Estimated by a model fitted to DFT

| Crystal | Space group | Case | Theory | Remark | Result |
|---|---|---|---|---|---|
| ZrSiO4 | I41/amd | nearest-neighbour pair of Ag substituting for Zr and the Zn_Zr substitutional defect | surrogate HSE06 | - | binding energy evaluated at the valence band's top 0.42 eV |
| rutile SnO2 | P42/mnm | Fe interstitial paired with a K interstitial | surrogate HSE06 | - | binding energy for all-neutral constituents 0.21 eV |
| monoclinic Ga2O3 | - | single Co interstitial with Ti occupying one Ga site as its nearest neighbour | ML-HSE06 | - | equilibrium binding energy at the host's own trapped hole's level -0.93 eV |
| β-Si3N4 | - | complex of La in place of one Si atom and Sr on the Si site | ML-HSE06 | shallow levels aren't counted | thermodynamic charge transition level (-2/-3) from the valence band 2.95 eV |
| molybdenite (MoS2) | P63/mmc | Zr at a site normally held by Mo immediately neighbouring a vacant S site | ML-estimated HSE06 | shallow levels aren't counted | transition level above valence band (0/-1) 0.07 eV |
| tetragonal SrTiO3 | - | N at an O site paired with a vacancy on the Sr site | surrogate HSE06 | shallow levels aren't counted | transition level for +5/+3 relative to the VBM 0.99 eV |
| 2H-WS2 | - | Ga on the W sublattice and a single P atom replacing S on neighbouring sites | estimated HSE06 | - | association energy for Ga_W(-2) + P_S(-1) → Ga_W–P_S(-3) -0.83 eV |
| α-quartz SiO2 | P3221 | single Li atom replacing Si paired with Li on the Si sublattice at nearest-neighbour distance | estimated HSE06 | - | stabilization energy of the pair in Li_Si(-3) + Li_Si(-3) → Li_Si–Li_Si(-6) -3.69 eV |
| wurtzite GaN | - | 1NN complex of the Li_i defect with the F_N substitutional defect | ML-predicted HSE06 | shallow levels aren't counted | +3/+1 level relative to the VBM 1.96 eV |
| rock-salt TaC | - | substitutional Zn on the C sublattice diffusing with a C vacancy | surrogate r2SCAN | - | rate-limiting migration barrier 4.23 eV |
| GaP | - | diffusing W interstitials, q = +1, zinc-blende | ML-estimated r2SCAN | - | migration energy 1.13 eV |
| 4H-SiC | - | nearest-neighbor pair of substitutional Ga on the Si sublattice and a Cr atom occupying a Si site | surrogate HSE06 | shallow levels aren't counted | transition level above valence band (-1/-2) 2.84 eV |
| cubic Sc2O3 | Ia-3 | fluorine in place of one oxygen atom paired with tellurium at an oxygen site | estimated HSE06 | shallow levels aren't counted | thermodynamic +5/+3 level above the valence band 0.73 eV |
| silicon | - | 1NN complex of substitutional Al on the Si site with the Ga-on-Si substitution | estimated HSE06 | shallow levels aren't counted | ε(0/-1) − E_V 0.41 eV |
| HfO2 | - | +3 state of Pd(i), polar orthorhombic | ML-r2SCAN | - | hopping barrier for long-range diffusion 2.66 eV |
| rhombohedral LaAlO3 | - | P_Al-Si_La pair | surrogate HSE06 | shallow levels aren't counted | transition level above valence band (+1/-1) 4.62 eV |